Formula & Symmetry & Theory & Elastic constant C66 [GPa] \\
\hline
Nb3Te4 & C2/m & ML-r²SCAN & 46 \\
Mg5SiNi7As6Rh & Amm2 & ML-r²SCAN & 49 \\